Machine-learning estimates, not calculations

Compound; Method; Remark; Work of separation W_sep [J m-2]
Ni2Si(100) [Pnma]/GeSe(100) [Pnma]; ML-estimated r²SCAN+rVV10; this method failed a lab check: work of separation; 1.8
NiAl(110) on a NaTaO3(001) (orthorhombic perovskite structure) substrate; ML-estimated r²SCAN+rVV10; this method failed a lab check: a work of adhesion's change between two substrates; 1.06
NbGe2(0001) [P6222]/HfB2(0001) [P6/mmm]; ML-estimated r²SCAN+rVV10; -; 4.7
NiS(10-11) [R3m]/ZnSnF6(01-12) [R-3]; ML-estimated r²SCAN+rVV10; this method failed a lab check: work of separation; 0.51
KNbO3(100) [Amm2]/CdGeAs2(100) [I-42d]; ML-estimated r²SCAN+rVV10; -; 0.7
NdS2(100) [P21/c]/BaCu2O2(001) [I41/amd]; ML-estimated r²SCAN+rVV10; -; 1.31
TiO(201) [C2/m]/V3B4(001) [Immm]; ML-estimated r²SCAN+rVV10; -; 3.9
Pm-3m ScF3(110) on Fm-3m Rb2S(110); ML-estimated r²SCAN+rVV10; -; 1.09
LuS(100) [Fm-3m]/RuAl(110) [Pm-3m]; ML-estimated r²SCAN+rVV10; -; 2.49
Zn(0001) on a Ta2O5(111) (B-type pentoxide structure) substrate; ML-estimated r²SCAN+rVV10; this method failed a lab check: a work of adhesion's change between two substrates; 0.41
Fm-3m Co2FeGa(100) on R-3m RbSmSe2(10-14); ML-estimated r²SCAN+rVV10; this method failed a lab check: work of separation; 1.37
Ca3VN3(001) [Cmcm]/BN(0001) [P63/mmc]; ML-estimated r²SCAN+rVV10; -; 0.39
WSi2(110) [I4/mmm]/TiW(111) [Fd-3m] [bcc (111)]; ML-estimated r²SCAN+rVV10; -; 4.61
SrPd2(100) [Fd-3m]/VTc(110) [Pm-3m]; ML-estimated r²SCAN+rVV10; -; 3.06
WN(10-10) [P-6m2]/PdSi(011) [Pnma]; ML-estimated r²SCAN+rVV10; -; 1.33
F-43m GaSb(110) on I-4 ZnIn2Te4(100); ML-estimated r²SCAN+rVV10; -; 0.46
CoSn(10-10) [P6/mmm]/YGe3(010) [Cmcm]; ML-estimated r²SCAN+rVV10; -; 2.91
Pt(110) [Fm-3m]/CsAgO(110) [I4/m]; ML-estimated r²SCAN+rVV10; this method failed a lab check: work of separation; 1.12
Ni2In3(01-11) [P-3m1]/VN(100) [Fm-3m]; ML-estimated r²SCAN+rVV10; -; 1.18
YGe3(001) [Cmcm]/PdTe2(0001) [P-3m1]; ML-estimated r²SCAN+rVV10; -; 1.24
Im-3m V(110) on C2/m BaBiO3(10-1); ML-estimated r²SCAN+rVV10; this method failed a lab check: work of separation; 4.49
R-3m RbSmSe2(0001) on C2/c YNbO4(010); ML-estimated r²SCAN+rVV10; -; 0.27
Ir(111) on a HfGeO4(001) (scheelite structure) substrate; ML-estimated r²SCAN+rVV10; this method failed a lab check: a work of adhesion's change between two substrates; 1.08
Pnnm OsSb2(010) on I41/amd HfSiO4(100); ML-estimated r²SCAN+rVV10; -; 0.65
Fm-3m GeTe(111) on F-43m GaSb(111)A; ML-estimated r²SCAN+rVV10; -; 0.79
Ta2Te3(20-1) [C2/m]/BaAu2O4(110) [I41/a]; ML-estimated r²SCAN+rVV10; this method failed a lab check: work of separation; 0.64
Mn5Ge3(10-10) [P63/mcm]/AgInSe2(110) [I-42d]; ML-estimated r²SCAN+rVV10; this method failed a lab check: work of separation; 1.06
Pm-3m HoTl(110) on R-3m Ge4As2Te7(0001); ML-estimated r²SCAN+rVV10; this method failed a lab check: work of separation; 1.25
P63/mcm Zr5Al3C(10-10) on Pm-3m NdHg(100); ML-estimated r²SCAN+rVV10; -; 2.63
Ti3Ge(110) [I-4]/ZnSnF6(01-12) [R-3]; ML-estimated r²SCAN+rVV10; this method failed a lab check: work of separation; 2.32
AlB2(0001) [P6/mmm]/BaI2(100) [Pnma]; ML-estimated r²SCAN+rVV10; this method failed a lab check: work of separation; 0.32
Ag(110) [Fm-3m]/Ru7B3(11-20) [P63mc]; ML-estimated r²SCAN+rVV10; -; 2.78